# A fitted model's guesses for possibly hypothetical materials (not calculations)

CsMgAuSe₂ (Cmme) | ML-r²SCAN + spin-orbit coupling | CB spin splitting 0.0 meV
SnGe2Si2 (I-4) | ML-r²SCAN + spin-orbit coupling | CB spin splitting 0.1 meV
ReBrCl₃ (C2/m) | ML-r²SCAN + spin-orbit coupling | CB spin splitting 0.0 meV
Ba₃Zn₂(BS₃)₃F (Pnma) | ML-r²SCAN + spin-orbit coupling | CB spin splitting 0.0 meV
C11H16N2O2CsW (P-1) | ML-r²SCAN + spin-orbit coupling | CB spin splitting 0.0 meV
CsTl₂PF₈ (P2₁/c) | ML-r²SCAN + spin-orbit coupling | CB spin splitting 0.0 meV
Ba5Ti2N6 (Pbam) | ML-r²SCAN + spin-orbit coupling | CB spin splitting 0.0 meV
C₁₃H₁₃NO₂ (P2₁) | ML-r²SCAN + spin-orbit coupling | CB spin splitting 0.0 meV
Li3Cr2H9 (P63/mmc) | ML-r²SCAN + spin-orbit coupling | CB spin splitting 0.0 meV
Nb₁₅MoS₄₀F (C2) | ML-r²SCAN + spin-orbit coupling | CB spin splitting 0.1 meV
Li₃TlAg₂Sb₂S₈ (P2₁2₁2₁) | ML-r²SCAN + spin-orbit coupling | CB spin splitting 10.5 meV
AgBi₃O₂(SbO₄)₂ (P1) | ML-r²SCAN + spin-orbit coupling | CB spin splitting 66.9 meV
K₃BeH₅ (I4/mcm) | ML-r²SCAN + spin-orbit coupling | CB spin splitting 0.0 meV
RbCdI₂F (P2₁/m) | ML-r²SCAN + spin-orbit coupling | CB spin splitting 0.0 meV
ScBiGeO5 (Pbam) | ML-r²SCAN + spin-orbit coupling | CB spin splitting 0.0 meV
KRb₂MgNpTeSe₄ (R3̄) | ML-r²SCAN + spin-orbit coupling | CB spin splitting 0.0 meV
C₃H₄CsN₃O₄ (C2/m) | ML-r²SCAN + spin-orbit coupling | CB spin splitting 0.0 meV
RbAl(NH₂)₄ (C222₁) | ML-r²SCAN + spin-orbit coupling | CB spin splitting 0.0 meV
scheelite HfGeO₄ | ML-r²SCAN + spin-orbit coupling | CB spin splitting 0.0 meV
Y₂CoRhS₆ (P2₁2₁2₁) | ML-r²SCAN + spin-orbit coupling | CB spin splitting 1.3 meV
Cd4TeSe3 (P2/c) | ML-r²SCAN + spin-orbit coupling | CB spin splitting 0.0 meV
Cs₂PtI₃Cl (Amm2) | ML-r²SCAN + spin-orbit coupling | CB spin splitting 0.1 meV
CsK₂SrCl₅ (Immm) | ML-r²SCAN + spin-orbit coupling | CB spin splitting 0.0 meV
KRb₃Pb₄F₂₀ (P6₃) | ML-r²SCAN + spin-orbit coupling | CB spin splitting 0.0 meV